Formula & Symmetry & Method & Estimated E$_{gap}$ [eV] \\
\hline
N3TeAs & P21/m & ML-HSE06 hybrid DFT & 1.45 \\
NaSrGa3S6 & P3m1 & ML-G0W0 with spin-orbit coupling & 2.76 \\
Li5SbS4 & Cmc21 & ML-GW (G0W0 from r²SCAN) & 3.72 \\
Al1 N4 Y3 & #65 & ML-HSE06 hybrid DFT & 1.18 \\
Ca(NF3)2Cl2 & C2/m & ML-HSE06 hybrid DFT & 4.92 \\
La2 Pb4 Sn1 Te9 & #12 & ML-HSE06 hybrid DFT & 0.05 \\
La2SbS5 & Pbam & ML-HSE06 hybrid DFT & 0.00 \\
Ba1 I10 S2 & #15 & ML-HSE06 hybrid DFT & 1.94 \\
Ga1 Hf1 N4 Ta1 & #76 & ML-HSE06 hybrid DFT & 1.24 \\
Ba2Bi2O5 & P4/mmm & ML-GW (G0W0 from HSE06) & 0.71 \\
TlHgSe & C2/m & ML-HSE06 hybrid DFT & 0.70 \\
As1 In1 P1 & #9 & ML-HSE06 hybrid DFT & 1.23 \\
Al2 Cd3 O38 Si1 Zn14 & #1 & ML-HSE06 hybrid DFT & 3.92 \\
BaNa6As2 & Cmme & ML-HSE06 with spin-orbit coupling & 0.00 \\
In1 Pt1 Rh1 Ti1 & #125 & ML-HSE06 hybrid DFT & 0.00 \\
Al3 Ge3 In2 K1 Rb1 Te7 & #2 & ML-HSE06 hybrid DFT & 1.16 \\